# Estimates from a network trained on simulations for known or invented materials (not calculations)

Calculations on Zn3Ga3IrPd2 (space group R3m) with ML-r2SCAN meta-GGA yield a ρλ of 12.1 ×10⁻¹⁶ Ω m².
Calculations on V3Mg (space group Fm-3m) with ML-r2SCAN meta-GGA yield a ρλ of 16.2 ×10⁻¹⁶ Ω m².
Calculations on SiGa3 (space group Cmcm, orthorhombic) with ML-r2SCAN meta-GGA yield a ρλ of 12.9 ×10⁻¹⁶ Ω m².
Calculations on Rh3PdSn2 (space group Pmc21, orthorhombic) with ML-r2SCAN meta-GGA yield a ρλ of 21.1 ×10⁻¹⁶ Ω m².
Calculations on VCo2Ni (space group R-3m, rhombohedral) with ML-r2SCAN meta-GGA yield a ρλ of 18.5 ×10⁻¹⁶ Ω m².
With ML-r2SCAN meta-GGA, we obtain for Ba6PtCu2 (space group Pnnm, orthorhombic) a ρλ of 58.0 ×10⁻¹⁶ Ω m².
Calculations on TaNi2Te2Si (space group P21/m, monoclinic) with ML-r2SCAN+rVV10 yield a ρλ of 30.7 ×10⁻¹⁶ Ω m².
Calculations on La2Pd3Sn4 (space group P-4m2, tetragonal) with ML-r2SCAN meta-GGA yield a ρλ of 17.0 ×10⁻¹⁶ Ω m².
Calculations on Ba2PdAg (space group Amm2, orthorhombic) with ML-r2SCAN meta-GGA yield a ρλ of 21.1 ×10⁻¹⁶ Ω m².
With ML-r2SCAN meta-GGA, we obtain for WRuOs6 (space group P-6m2, hexagonal) a ρλ of 7.7 ×10⁻¹⁶ Ω m².
With ML-r2SCAN meta-GGA, we obtain for Co2Pd14S7 (space group P-43m) a ρλ of 34.4 ×10⁻¹⁶ Ω m².
Calculations on NiCu4P2 (space group Pbcm, orthorhombic) with ML-r2SCAN+rVV10 yield a ρλ of 20.3 ×10⁻¹⁶ Ω m².